Estimated by a model fitted to DFT

Q: What does surrogate r2SCAN+rVV10 give for a tetragonal Ca<sub>4</sub>As<sub>2</sub>O(001)/ε-GaSe(0001) junction?
A: The work of separation is 0.38 J m⁻².